Learned estimates of DFT results for known or invented materials (not simulated directly):

monoclinic Sc<sub>8</sub>AlNiRu (Cm, no. 8) by ML-r2SCAN meta-GGA -> room-temperature resistivity 176 μΩ-cm
CaLa4MgPt2 (P63mc) by ML-r2SCAN meta-GGA -> Drude plasma energy ħΩ_p 1.95 eV
orthorhombic Tl<sub>4</sub>ScOsO<sub>4</sub>F<sub>4</sub> (Cmmm, no. 65) by ML-r²SCAN+rVV10, without spin-orbit coupling, over all directions -> electron effective mass 2.45 mₑ
monoclinic Ag<sub>2</sub>MnBi<sub>2</sub>S<sub>6</sub> (C2/m, no. 12) by ML-HSE06 hybrid DFT -> estimated energy band gap 0.33 eV